ML-HSE06 hybrid DFT gives C16H12Co2HgBr4N2S [C2/c, monoclinic] a predicted Eg of 3.19 eV. ML-r2SCAN meta-GGA predicts that PdCu2Zn4 [I4/mmm] has a compression modulus of 127 GPa. ML-HSE06 on a learned potential's paths gives Sc vacancy hopping in BiScTeO6 [P-31c, trigonal] (ion charge: 3, path: the easiest) a diffusion energy barrier of 2.53 eV. ML-r2SCAN meta-GGA gives V in W at 900 K a grain boundary segregation free energy of -0.15 eV. ML-r2SCAN meta-GGA predicts that a neutral vacancy on the Mg sublattice (V_Mg) in Sr6MgZrCo6O18 [R-3, rhombohedral] (Mg-rich growth conditions) has an energy of formation of 7.48 eV. ML-r2SCAN+rVV10 predicts that a film of Cmcm FeAl6(001) on Pm-3m rubidium calcium fluoride (100) (remark: this method failed a lab check) has an ideal work of separation of 0.75 J/m². ML-HSE06 with spin–orbit coupling gives In0.3125Ga0.6875P/InSb on GaSb(001) (remark: this method failed a lab check) a conduction band offset Ec(InSb) − Ec(In0.3125Ga0.6875P) of 0.33 eV. ML-r2SCAN meta-GGA gives the Mg-Ag-Cd compound MgAg6Cd [Fm-3m, cubic] a compression modulus of 92 GPa.